Neural-network predictions for materials that may not exist:

When non-crystalline Ti–Si–O (18.7 at.% Ti, 14.7 at.% Si and 66.7 at.% O) is calculated with ML-r2SCAN (remark: a learned potential made the glass), the energy of formation per atom is -2.94 eV/atom.
We ran ML-r2SCAN with HSE06 band edges on LaSn₃ on top of InAlP₂(001) (remark: this method failed a lab check) and found that its Ec − EF at the interface is 0.95 eV.
When the (111) surface of Ru4Nb3Ag (Im-3m) is calculated with ML-r2SCAN, the specific surface energy is 2.46 J/m^2.
When hexagonal V₅GaC₂ (P6₃/mmc, no. 194) is calculated with ML-r2SCAN, the bulk resistivity at room temperature is 51 uOhm cm.
We ran ML-r2SCAN+rVV10 with HSE06 band edges on monolayer PtS2 on Ti(10-11) (remark: this method failed a lab check) and found that its Ec − EF at the interface is 2.00 eV.
When BaSr4LaCr2O10 (Immm) is calculated with ML-r2SCAN+U, the elastic shear modulus is 71 GPa.
We ran ML-HSEsol on tetragonal Ba₂O(O₂) (I4₁/amd, no. 141) and found that its estimated band-gap energy is 3.41 eV.
When the (123̄1) surface plane of hexagonal Nd₃CuSnSe₇ (P6₃, no. 173) is calculated with ML-r2SCAN+rVV10 (remark: 4f levels left out), the ionization potential is 5.30 eV.
We ran ML-r2SCAN+rVV10 on Ta(110) on Al-ended V2AlC(0001) (211 MAX structure) (remark: this method failed a lab check) and found that its W_sep is 4.32 J/m^2.
We ran ML-r2SCAN on the (001) surface plane of orthorhombic BaCr₂O₆ (Cmcm, no. 63) and found that its ionization potential is 5.15 eV.
We ran ML-r2SCAN+rVV10 with HSE06 band edges on LaCuO₂(011̄2) [R3̄m] grown on FeSi(110) [P2₁3] and found that its ΔEv (LaCuO₂ relative to FeSi) is -1.51 eV.
We ran ML-r2SCAN on cubic Hf₈As₇ (Fm3̄m, no. 225) and found that its bulk resistivity at room temperature is 94 uOhm cm.
We ran ML-r2SCAN on rhombohedral Rb₃B₆O₁₀Cl (R3m, no. 160) (remark: without LO-TO splitting) and found that its ω_max(Γ) is 1437 1/cm.
When the (001) surface plane of tetragonal Eu₄Ge₁₂Pt₃Rh (P4̄, no. 81) is calculated with ML-r2SCAN, the r2SCAN Ead(HCOO) is -2.58 eV.
We ran ML-r2SCAN+rVV10 on non-crystalline AgSiSe (atomic ratio Ag:Si:Se = 30:8:62) (remark: a learned potential made the glass) and found that its Young modulus is 29.5 GPa.
We ran ML-r2SCAN+rVV10 on tetragonal holmium oxytelluride (I4/mmm, no. 139) and found that its elastic shear modulus is 46.7 GPa.